Estimates, from a fitted model

compound | ML-estimated energy gap [eV]
LiPbO<sub>2</sub> (#166) = 1.74
Ge<sub>0.8</sub>Se<sub>0.2</sub>S (#62) = 2.26
Ag6AsSe5Cl = 1.11
Cs<sub>2</sub>SiI<sub>5</sub>Br = 2.18
MnSb<sub>2</sub>S<sub>4</sub>Br<sub>2</sub>Cl<sub>2</sub> = 1.98
CaFe2S2O = 1.09
Nd<sub>0.98</sub>Gd<sub>0.02</sub>CuO<sub>2</sub> (#166) = 3.25
RbK2BiCl6 = 3.33
Zn<sub>3</sub>(AsS<sub>4</sub>)<sub>2</sub> = 2.39
Sr<sub>2</sub>Cu<sub>0.99</sub>Cd<sub>0.01</sub>Br<sub>2</sub>O<sub>2</sub> = 1.97
SrTiZnS4 = 2.23
Cu<sub>1.88</sub>Si<sub>0.12</sub>O = 2.37
Rb<sub>3</sub>BiSe<sub>3</sub> = 1.78
Sn<sub>2</sub>SbS<sub>1.3</sub>Se<sub>0.7</sub>I<sub>3</sub> = 1.56
CdSe<sub>0.28</sub>S<sub>0.72</sub> = 2.17
Rb<sub>2</sub>YAg<sub>14</sub>HS<sub>9</sub> = 1.49
Rb<sub>2</sub>In<sub>3</sub>Ag<sub>6</sub>AsSe<sub>7</sub> = 1.35
Sb0.77Bi0.23SeI = 1.47
Zn<sub>0.48</sub>Mn<sub>2.52</sub>P<sub>2</sub> = 0.96
ErH6C3O9 = 4.49
Ba<sub>2</sub>Sb<sub>2</sub>Se<sub>3</sub>O<sub>2</sub> = 1.74
Ag<sub>2</sub>Ge<sub>2</sub>Cd<sub>3</sub>S<sub>8</sub> = 2.36
Cu<sub>2</sub>Se<sub>4</sub>Te = 0.92
EuHgGeS<sub>4</sub> = 2.35
Zn0.6Cd0.4Se = 2.18
CsSb<sub>0.94</sub>B<sub>0.06</sub>Te<sub>2</sub> = 0.63
RhBi<sub>2</sub>Se<sub>4</sub>Br = 0.65
BaSe0.01S0.99O4 = 7.73
LiNbCdO<sub>4</sub> = 3.92
Pnna Na2.91Li0.09Ga3As4 = 1.27
Na<sub>2</sub>Al<sub>2</sub>SnS<sub>6</sub> = 2.87